ML-r2SCAN+rVV10 predicts that a two-layer Cu$_2$As$_4$Se$_3$I$_2$ slab (remark: this method failed a lab check) has a work of separation of 0.300 J/m².
ML-r2SCAN+rVV10 with HSE06 band edges gives SiC$_2$N$_4$ (110) (Pn$\bar{3}$m) on a CsPbBr$_3$ (010) (Pnma) substrate, fit 2 a valence offset (film less substrate) of -1.78 eV.
an ML model of a dielectric-dependent hybrid+SOC predicts that the junction between YInO$_3$ and Ba$_{0.5}$Sr$_{0.5}$HfO$_3$, (001) orientation, at the in-plane lattice constant of K$_{0.5}$Ag$_{0.5}$TaO$_3$ (remark: this method failed a lab check) has a hole barrier from the first layer into the second of 0.61 eV.
ML-r2SCAN+rVV10 predicts that Sn$_2$Zn (space group I4/mcm, no. 140) has an estimated band gap of 0.00 eV.
ML-r2SCAN+rVV10 gives amorphous germanium-antimony-selenium (5 at.% Ge, 22 at.% Sb and 73 at.% Se) (remark: a learned potential made the glass) a Young's modulus of 17.2 GPa.
ML-r2SCAN+rVV10 gives Nb$_2$SiTe$_4$ (space group P2$_1$/c, no. 14) a mean electron effective mass of 0.51 m_e.
ML-r²SCAN gives a neutral vacant Pd site in ZnPd$_7$P$_2$ (space group I4/mmm, no. 139) (Pd-rich regime) a formation energy of 1.02 eV.
ML-r2SCAN+rVV10 gives the (001) facet of Sn$_2$WLu (space group Pnma, no. 62) a surface energy of 1.17 J/m2.
ML-r²SCAN predicts that amorphous Zr40Ti50Hf10 (remark: a learned potential made the glass; the modulus is about 15% above a fully relaxed glass's) has a Young's modulus of 72 GPa.
ML-r²SCAN predicts that tantalum-aluminum-phosphorus amorphous alloy (73 at.% Ta, 14 at.% Al and 13 at.% P) (remark: a learned potential made the glass) has a formation energy of -0.20 eV/atom.
ML-r2SCAN+U+rVV10 gives VY$_2$O$_4$ (space group C2/c, no. 15) a formation energy of -3.43 eV/atom.
ML-r²SCAN predicts that AlBe$_2$CAs (space group P6$_3$/mmc, no. 194) has a bulk modulus of 133 GPa.
ML-HSE gives amorphous germanium-arsenic-tellurium-selenium (16 at.% Ge, 24 at.% As, 51 at.% Te and 9 at.% Se) (remark: a learned potential made the glass) an estimated gap without tail states of 1.44 eV.
ML-r²SCAN predicts that Ti$_3$HfGe$_2$N$_2$ (space group P3, no. 143) has a formation energy of -1.25 eV/atom.
ML-r2SCAN and r2SCAN+rVV10 gives PdPb$_2$Cl$_6$ (space group P2$_1$/c, no. 14) an electronic permittivity of 4.96.
ML-r²SCAN predicts that Pt3Te4 on AlGaN2(000-1) has an interface energy of 1.96 J/m².